Calculated results with some random noise added

alpha-quartz SiO2, Mg-Mg pair (Mg_Si–Mg_Si)
functional: approximate HSE06
remark: Mg_Si–Mg_Si(-3) may not be converged; Mg_Si–Mg_Si can rearrange into a lower defect
association energy for Mg_Si′′ + Mg_Si′ ⇌ (Mg_Si–Mg_Si)′′′ (positive = bound): -1.23 eV

sinoite (Si2N2O), C-C pair (C_N–C_N)
functional: approximate HSE06
association energy for C_N^{•} + C_N^{•} ⇌ (C_N–C_N)^{••} (positive = bound): 0.97 eV

ordered Hf0.5Zr0.5O2 [Pc, #7], O-H pair (O_i–H_i), an ordered alloy
functional: approximate HSE06
association energy for neutral defects (positive = bound): 3.06 eV

baddeleyite-type HfO2, W-Sn pair (W_Hf–Sn_Hf)
functional: approximate HSE06
association energy for neutral defects (positive = bound): 0.47 eV